Formula & Method & Remark & Effective work function [eV] \\
\hline
TaY/HfSiO$_4$ stack, with 7 interfacial O atoms per nm² & ML-r²SCAN & a learned potential made the glass; this method failed a lab check & 3.6 \\
La3Ta on amorphous HfO2 & ML-r²SCAN & a learned potential made the glass; this method failed a lab check & 3.3 \\
PtSi$_3$/ZrO$_2$ stack, with 7 interfacial O atoms per nm² & ML-r²SCAN & a learned potential made the glass; this method failed a lab check & 3.9 \\
crystalline Nb3Cd on amorphous Al2O3 & ML-r²SCAN & a learned potential made the glass; this method failed a lab check & 3.9 \\
crystalline MoTaC$_2$/Al$_2$O$_3$ stack, with 4.5 interfacial O atoms per nm² & ML-r²SCAN & a learned potential made the glass; this method failed a lab check & 4.3 \\
AuTc on amorphous HfO2 & ML-r²SCAN & a learned potential made the glass; this method failed a lab check & 4.6 \\
Ir3Pt on amorphous Al2O3 & ML-r²SCAN & a learned potential made the glass; this method failed a lab check & 5.2 \\
CrAl/Al$_2$O$_3$ stack & ML-r²SCAN & a learned potential made the glass; this method failed a lab check & 3.7 \\
Pd$_3$Ru/HfO$_2$ stack & ML-r²SCAN & a learned potential made the glass; this method failed a lab check & 4.7 \\
LuRu on amorphous SiO2 & ML-r²SCAN & a learned potential made the glass; this method failed a lab check & 3.4 \\
crystalline Ti$_3$Os/Al$_2$O$_3$ stack, with 7 interfacial O atoms per nm² & ML-r²SCAN & a learned potential made the glass; this method failed a lab check & 4.1 \\
Sr$_3$Tc/HfO$_2$ stack & ML-r²SCAN & a learned potential made the glass; this method failed a lab check & 3.2 \\